Estimates, from a fitted model

For each compound: ML-estimated band-gap energy [electron-volts]; ML-estimated volume per atom [Å³ per atom]
Sr2FeVO6: 1.65 12.17
Dy3GaSe6: 2.01 25.3
K2Zn0.2Mg0.8GaF7 [Imma]: 8.77 13.70
CdAg2SnSe4: 1.05 27.4
KYSnS4: 2.52 27.0
Pr(CuTe)3: 0.51 23.8
LaBiSe3: 0.43 28.0
AlTlTe2: 1.27 30.8
Tl1.98Cu0.02Te3Ge: 0.40 32.3
Sr3Ta2ZnO9: 4.47 12.89
Sr2MoO5 [C2/m]: 3.56 15.15
TbGa0.15In2.85S6: 1.42 21.9
Na2MoI4O14: 3.24 14.86
La2Ca2Se2O3 [I4/mmm]: 3.28 20.5
KYb0.01Bi0.99Se2: 0.95 30.2
In0.1Al0.7As0.9P0.3: 1.32 21.7
Pb0.01Ge0.99: 0.58 23.0
Co2Si0.9Se0.1O4: 3.59 10.71
Ba0.07Ca0.93O: 6.43 14.47
RbInO2 [I41/amd]: 3.62 15.42
Sb2Te2.76Se0.24: 0.33 31.6
Cs2Ge2Bi6S11Se3: 1.27 27.7
Zr(SeO4)2: 4.59 13.39
NaTaGeS5: 1.73 22.5